Estimates, from a fitted model

Columns: ML-estimated dielectric constant; ML-estimated Debye temperature [kelvins]; ML-estimated modulus of rigidity [GPa]
Er3K2Nb3O23Ti5: 44.4, 464, 61
Ba2Mg0.93Zn0.07WO6: 18.5, 414, 79
Ba2Y0.2La0.8NbCe0.016O6.032 (Fm-3m, #225): 48.7, 357, 53
Ca2HgNNbO4: 17.6, 330, 43.2
Ga1.65Ag0.78Se2.22: 10.1, 219, 20.6
Li2O19Ta6TiZn: 32.1, 443, 74
Sr4NdB3O10: 11.0, 404, 38.4
MgNb2CO8: 15.7, 492, 52
HoK3Nb4O13: 49.0, 436, 57
AgLaMoWO8 (I41/a): 12.8, 282, 30.0
CuO6Sc2Sn: 15.6, 522, 72
ErGeO6Ta (Pbcn, #60): 18.9, 466, 85
FeNiS2: 16.5, 338, 37.8
Sr2.76Ba0.24V2O8: 12.4, 378, 36.1
LiCu0.9Zn0.1PO4: 7.3, 517, 42.6
Ti0.23Nb0.02Zr0.25Hf0.25Sn0.25O2 (Pbcn, #60): 26.9, 490, 80
Bi0.54Y0.46VO4: 25.3, 363, 41.0
As3Be2O10Rb: 6.6, 411, 35.1
Ge2KO6Sb: 9.0, 329, 26.7
Ba0.24Sr0.76TiO3: 545, 488, 96
LiHMoO4: 5.5, 332, 16.9
Gd4Nb2O11: 21.8, 411, 67
Ba2Ca3O15P4 (P-3m1, #164): 10.7, 447, 41.5
BaMgNd2O5: 22.4, 405, 69